Approximate values: calculated results with some random noise added.

Density functional theory with approximate r²SCAN with HSE06 band edges puts the hole barrier for YAs/Ge(001) (remark: this method failed its lab check) at about 0.19 eV.
We report the approximate r²SCAN lowest energy found relative to the nearest pair (charge +2, 5.68 Å apart) for the complex formed by arsenic on a lattice site and antimony on a lattice site in diamond-cubic Ge as -0.3 eV.
Result for N on O's site next to N on O's site in HfSiO4 (I41/amd), approximate HSE level, binding energy (positive if they attract) (between neutral defects): 1.49 eV.
Going by approximate r²SCAN+rVV10 with HSE06 band edges, the electron barrier from the lower sheet into the upper for the PtTe2/WTeS vdW heterojunction should be about 0.12 eV.
The approximate HSE number for the binding energy (positive if they attract) (between neutral defects) of the complex formed by cadmium incorporated on the gallium sublattice and a gallium vacancy in wurtzite GaN (P6_3mc, #186) (remark: Cd_Ga–v_Ga(0) can rearrange into a lower defect; the host may rearrange around Cd_Ga–v_Ga(0); Cd_Ga–v_Ga can rearrange into a lower defect) is about 1.12 eV.
The approximate r²SCAN number for the valence band offset (In0.5Ga0.5As less InP) of the In0.5Ga0.5As/InP(001) heterojunction is 0.27 eV.
Property: binding energy (positive if they attract) (Fermi level at the conduction band's bottom); system: Ga on Zn's site next to Si on Ga's site in InGaZnO4 (P2/m, an ordered alloy); approximate HSE value: about -0.24 eV.
Method: approximate HSE; property: transition level above valence band (+1/0); structure: the complex formed by arsenic on a lattice site and antimony on a lattice site in diamond cubic Si; value: 0.9 eV.
The approximate HSE result for the migration barrier (along [0 0 1]) of migration of the C_O–V_O pair in polar orthorhombic HfO2 (net charge 0) is about 1.7 eV.
In approximate r²SCAN, the free energy of segregation to grain boundaries associated with Co in Ru at 700 K is -0.32 eV.
For N on C's site next to O on C's site in 4H-SiC (P63mc), we find the approximate HSE binding energy (positive if they attract) (N_C(+1) + O_C(0) → N_C–O_C(+1)) to be about 0.26 eV.
For reference, the approximate HSE binding energy (positive if they attract) (between neutral defects) for the complex formed by an aluminum vacancy and hydrogen at an interstitial site in zinc-blende AlAs (remark: v_Al–H_i can rearrange into a lower defect; v_Al can rearrange into a lower defect) is 2.8 eV.
Our approximate r²SCAN estimate of the lowest energy found relative to the nearest pair (charge +3, 4.0 Å apart) for Zr on Y's site next to a vacancy of O in cubic Y2O3 (Ia-3) is about 0.0 eV.
Note that the approximate r²SCAN top of the highest hop in which the guest moves for migration of the Fe_Al–V_Al pair in wurtzite AlN (triply negative, unpaired electrons: 5) is about 1.55 eV.
In the case of migration of the Zn_Pt–V_Pt pair in fcc Pt, the vacancy formation energy from approximate r²SCAN is about 0.91 eV.
